- rock salt-structured sodium fluoride (110) with a silver(001) overlayer: ML-r2SCAN+rVV10 vertical distance across the interface 2.56 angstrom
- NiPdF₄ (Pmn2₁): ML-r2SCAN+U predicted band-gap deformation potential dE_g/d ln V 0.73 eV